Neural-network predictions for real and hypothetical materials (not calculations).

ML-r²SCAN+rVV10 run on TlAg₁₂Au₃Se₆S₂ in C2 finished: shear elastic modulus = 11.1 GPa
ML-r²SCAN+rVV10 run on YMg(110)/cubic C(100) junction (remark: this method failed a lab check) finished: work of separation = 4.25 J m-2
ML-DFT-r2SCAN run on KRuO2 in P-6m2 finished: B_0 = 118 GPa
ML-HSE06+SOC run on Al0.75Ga0.25N/ZnO on GaN(10−10) (remark: this method failed a lab check) finished: valence-band offset (Al₀.₇₅Ga₀.₂₅N minus ZnO) = -0.46 eV
ML-DFT-r2SCAN run on Ca₃Al₂O₆ (tricalcium aluminate) in R3c, temperature: 300 finished: isotopically pure average lattice thermal conductivity at 300 K (r2SCAN, BTE) = 1.59 W/(m·K)
ML-HSE06+SOC run on junction between AlAs and Al₀.₁₂₅Ga₀.₈₇₅As₀.₅P₀.₅ on a (001) GaAs substrate (remark: this method failed a lab check) finished: valence-band offset (AlAs minus Al₀.₁₂₅Ga₀.₈₇₅As₀.₅P₀.₅) = -0.36 eV
ML-r²SCAN+rVV10 run on bilayer Bi2Se3 (remark: this method failed a lab check) finished: work of separation = 0.287 J m-2
ML-DFT-r2SCAN run on GaHf₄N₃(101̄3) surface in P6₃/mmc finished: E_surf = 2.09 J m-2
ML-RPBE run on KZr₂Sc₄Au(101̄4) surface in R3̄m finished: CO adsorption energy (RPBE) = -2.89 eV
ML-RPBE run on full-Heusler Co₂FeAl(110) surface finished: CH₃ adsorption energy (RPBE) = 0.59 eV
ML-r²SCAN+rVV10 with HSE06 band edges run on TiSnO₃ in P2₁/m, substitutional aluminum on the tin site (remark: further charges may be stable) finished: charge-state transition level (0/-1) referenced to the VBM = 2.79 eV
an ML model of a dielectric-dependent hybrid+SOC run on junction between LaₓBi₁₋ₓInO₃ (x = 0.5) and LaAlₓSc₁₋ₓO₃ (x = 0.5) on a (001) KTaO₃ substrate (remark: this method failed a lab check) finished: conduction-band offset (LaAl₀.₅Sc₀.₅O₃ minus La₀.₅Bi₀.₅InO₃) = 1.41 eV
ML-DFT-r2SCAN run on Ba (barium) in Im3̄m, dilute limit of Zr doping finished: E_sol relative to the pure solute element = 1.34 eV
ML-DFT-r2SCAN run on C2ZnRh3 in P3m1 finished: unscreened plasma frequency = 4.73 eV
ML-r²SCAN with HSE06 band edges run on KCuGeS₃ in P222₁, substitutional chlorine on the sulfur site (remark: further charges may be stable) finished: charge-state transition level (+1/0) referenced to the VBM = 1.19 eV
ML-DFT-HSE06 run on GdThS₆ in Pm finished: predicted electronic band gap = 2.28 eV
ML-r²SCAN+rVV10 run on CuInTeS in I2₁2₁2₁ finished: hole eff. mass = 0.64 m₀
ML-DFT-r2SCAN run on BaMg₆O(AsO₄)₄ in R3̄m, temperature: 300 finished: isotopically pure average lattice thermal conductivity at 300 K (r2SCAN, BTE) = 3.5 W/(m·K)
ML-r²SCAN on a learned potential's paths run on Zr11Cu4 in Fm-3m, Zr migration by the interstitial mechanism, path: the easiest finished: E_m = 0.59 eV
ML-r²SCAN+D4 run on Sb4Se2Si in R-3m, (11-23) surface finished: WF = 4.36 eV
ML-r²SCAN+rVV10 with HSE06 band edges run on MoO₃(100) covered by Au(111) (remark: this method failed a lab check) finished: electron Schottky barrier = 0.26 eV
ML-RPBE run on ZnTi₉S₁₆(112) surface in Pc finished: OOH adsorption energy (RPBE) = 2.92 eV
ML-r²SCAN+U+rVV10 run on RbTlMnBr₄ in P2₁/m finished: ΔE_f = -1.34 eV per atom
ML-r²SCAN+rVV10 with HSE06 band edges run on ZrSe₂ monolayer/HfN(100) interface (remark: this method failed a lab check) finished: electron Schottky barrier = 0.21 eV